| compound | space group | case | functional | remark | transition level above valence band (+1/0) [eV] |
|---|---|---|---|---|---|
| tetragonal KMgP | P4/nmm | Mg self-interstitial | ML-hybrid DFT (HSE06) | further charges may be stable | 2.25 |